Learned estimates of DFT results for known or invented materials (not first-principles results)

ML-HSE06+SOC run on AlAs0.875P0.125/In0.1875Al0.75Ga0.0625As0.6875Sb0.3125 on GaAs(001) (remark: this method failed a lab check) finished: CBM of In0.1875Al0.75Ga0.0625As0.6875Sb0.3125 relative to AlAs0.875P0.125 = 0.09 eV
ML-HSE06+SOC run on ZnO/Al0.3125Ga0.6875N on ZnO(10−10) (remark: this method failed a lab check) finished: CBM of Al0.3125Ga0.6875N relative to ZnO = 0.60 eV
ML-HSE06+SOC run on interface of In0.5625Ga0.4375P0.25Sb0.75 with AlxGa1−xSb (x = 0.625) on a (001) GaSb substrate (remark: this method failed a lab check) finished: CBM of Al0.625Ga0.375Sb relative to In0.5625Ga0.4375P0.25Sb0.75 = 0.76 eV
ML-HSE06+SOC run on In0.3125Al0.6875N/Al0.4375Ga0.5625N on GaN(10−10) (remark: this method failed a lab check) finished: CBM of Al0.4375Ga0.5625N relative to In0.3125Al0.6875N = 0.63 eV